Estimated by a model fitted to DFT

Within ML-r2SCAN+rVV10, Pm$\bar{3}$m VTc(111)/P4$_{2}$/nmc HfO$_{2}$(101) (remark: this method failed a lab check: work of separation) is found to have a work of separation of 2.1 J/m².
P6/mmm ThNi2(10-10) on Pmn21 Cu2ZnSiS4(010) was studied in ML-r2SCAN+rVV10 (remark: this method failed a lab check: work of separation), where its work of separation equals 1.61 J/m².
Within ML-r2SCAN+rVV10, Pm$\bar{3}$m TlCl(100)/C2/c BiO$_{2}$(100) is found to have a work of separation of 0.8 J/m².
TiAl(101) on YB-ended YB2(11−21) (aluminium diboride structure) was studied in ML-r2SCAN+rVV10 (remark: this method has passed no lab check, and failed one on pairs that react), where its work of separation equals 3.25 J/m².
Within ML-r2SCAN+rVV10, P6$_{3}$/m Nb$_{3}$S$_{4}$(10$\bar{1}$0)/Pnma Ir$_{2}$Si(010) is found to have a work of separation of 2.43 J/m².
P6$_{3}$/mmc Ti$_{2}$AlN(0001)/P6$_{3}$/mmc MnTe(10$\bar{1}$0) was studied in ML-r2SCAN+rVV10 (remark: this method failed a lab check: work of separation), where its work of separation equals 2.29 J/m².
Within ML-r2SCAN+rVV10, RuAl(110) bonded to Pd$_{2}$Si(0001) (remark: this method has passed no lab check, and failed one on pairs that react) is found to have a work of separation of 3.55 J/m².
Within ML-r2SCAN+rVV10, Pnma PdSi(011) on Fm-3m Mg2Si(111) (remark: this method failed a lab check: work of separation) is found to have a work of separation of 1.5 J/m².
P6$_{3}$/mmc MnSb(10$\bar{1}$0)/Immm RbO(013) was studied in ML-r2SCAN+rVV10 (remark: this method failed a lab check: work of separation), where its work of separation equals 0.35 J/m².
P2$_{1}$3 PdGa(100)/P4/mmm TiAl(101) was studied in ML-r2SCAN+rVV10, where its work of separation equals 3.09 J/m².
Within ML-r2SCAN+rVV10, Fe(110) on C-ended Ti3AlC(111) (antiperovskite structure) (remark: this method has passed no lab check, and failed one on pairs that react) is found to have a work of separation of 4.77 J/m².
Within ML-r2SCAN+rVV10, P6$_{3}$/mmc PdTe(10$\bar{1}$0)/R$\bar{3}$c Al$_{2}$O$_{3}$(0001) (remark: this method failed a lab check: work of separation) is found to have a work of separation of 0.46 J/m².
Within ML-r2SCAN+rVV10, Pnma MoGe$_{2}$(001)/Pm$\bar{3}$m TbZn(110) is found to have a work of separation of 3.03 J/m².
Within ML-r2SCAN+rVV10, P4$_{2}$/mnm IrO$_{2}$(101)/Pnnm FeAs$_{2}$(010) (remark: this method failed a lab check: work of separation) is found to have a work of separation of 1.73 J/m².
P63/mmc Co(10-10) on R-3m AgScO2(11-20) was studied in ML-r2SCAN+rVV10 (remark: this method failed a lab check: work of separation), where its work of separation equals 1.35 J/m².
Within ML-r2SCAN+rVV10, Pm-3m ZrRh3(100) on P42/mnm MoO2(100) is found to have a work of separation of 2.56 J/m².
Ba(110) bonded to TaSi$_{2}$(11$\bar{2}$1) was studied in ML-r2SCAN+rVV10 (remark: this method has passed no lab check, and failed one on pairs that react), where its work of separation equals 1.85 J/m².
Pnma Fe$_{3}$C(010)/P6$_{3}$/mmc Ti$_{2}$AlC(0001) was studied in ML-r2SCAN+rVV10, where its work of separation equals 4.36 J/m².
Within ML-r2SCAN+rVV10, I4/mmm NbPd$_{3}$(001)/I4$_{1}$/a BaWO$_{4}$(112) (remark: this method failed a lab check: work of separation) is found to have a work of separation of 1.34 J/m².
F$\bar{4}$3m CuI(110)/F$\bar{4}$3m GaSb(110) was studied in ML-r2SCAN+rVV10, where its work of separation equals 0.79 J/m².
Within ML-r2SCAN+rVV10, P4$_{2}$/mnm MnF$_{2}$(100)/P2$_{1}$2$_{1}$2$_{1}$ Ag$_{2}$GeO$_{3}$(011) is found to have a work of separation of 0.73 J/m².
Fm$\bar{3}$m Cu(100)/Im$\bar{3}$ IrSb$_{3}$(110) was studied in ML-r2SCAN+rVV10 (remark: this method failed a lab check: work of separation), where its work of separation equals 2.05 J/m².
Within ML-r2SCAN+rVV10, Mo(110) on ZrC(001) (rock salt structure) (remark: this method has passed no lab check, and failed one on pairs that react) is found to have a work of separation of 3.53 J/m².
Within ML-r2SCAN+rVV10, R$\bar{3}$m LiPb(10$\bar{1}$1)/Pnnm FeAs$_{2}$(010) (remark: this method failed a lab check: work of separation) is found to have a work of separation of 1.18 J/m².